Surrogate-model predictions

Task: estimate the estimated r²SCAN+rVV10 result for a cubic Cu3VS4(100)/cubic SrN2O6(100) junction.
Answer: work of separation 0.4 J/m2

Task: estimate the estimated r²SCAN+rVV10 result for an orthorhombic NbB(010)/cubic Cs2PtCl6(100) junction (remark: this method failed a lab check: work of separation).
Answer: work of separation 0.5 J/m2

Task: estimate the estimated r²SCAN+rVV10 result for a tetragonal W5Si3(100)/tetragonal Ta2Si(101) junction.
Answer: work of separation 3.7 J/m2

Q: What does estimated r²SCAN+rVV10 give for a hexagonal PtSn(10-10)/orthorhombic FeB(210) junction?
A: The work of separation is 1.9 J/m2.

Task: estimate the estimated r²SCAN+rVV10 result for a tetragonal RuO2(110)/cubic SrS(100) junction (remark: this method failed a lab check: work of separation).
Answer: work of separation 0.9 J/m2

Task: estimate the estimated r²SCAN+rVV10 result for a rhombohedral KPrTe2(0001)/rhombohedral Al2O3(0001) junction.
Answer: work of separation 0.8 J/m2

Q: What does estimated r²SCAN+rVV10 give for a film of Re(0001) on MgF2(100) (rutile structure) (remark: this method failed a lab check: a work of adhesion's change between two substrates)?
A: The work of separation is 0.5 J/m2.

Q: What does estimated r²SCAN+rVV10 give for a hexagonal V2GaC(0001)/orthorhombic SrCO3(001) junction (remark: this method failed a lab check: work of separation)?
A: The work of separation is 1 J/m2.

Task: estimate the estimated r²SCAN+rVV10 result for an orthorhombic Y3Ge4(001)/rhombohedral IrF3(01-12) junction (remark: this method failed a lab check: work of separation).
Answer: work of separation 2.5 J/m2

Q: What does estimated r²SCAN+rVV10 give for a cubic NbN(100)/cubic PdSb2(110) junction?
A: The work of separation is 1.5 J/m2.

Task: estimate the estimated r²SCAN+rVV10 result for an orthorhombic SrNbO3(010)/cubic Ti3AlC(100) junction.
Answer: work of separation 4.5 J/m2

Task: estimate the estimated r²SCAN+rVV10 result for a cubic MgPd(111)/orthorhombic IrGe(001) junction.
Answer: work of separation 2.7 J/m2

Q: What does estimated r²SCAN+rVV10 give for Pm-3m Sc3InN(100) on P63/mmc Mg(10-10)?
A: The work of separation is 1.7 J/m2.

Q: What does estimated r²SCAN+rVV10 give for a triclinic In4Sn3O12(01-1)/hexagonal MoTe2(0001) junction?
A: The work of separation is 0.5 J/m2.

Q: What does estimated r²SCAN+rVV10 give for Fm-3m LaMg3(100) on F-43m SiGe(110) (remark: this method failed a lab check: work of separation)?
A: The work of separation is 2.3 J/m2.

Task: estimate the estimated r²SCAN+rVV10 result for an orthorhombic CuTe(001)/cubic Bi12GeO20(110) junction (remark: this method failed a lab check: work of separation).
Answer: work of separation 0.2 J/m2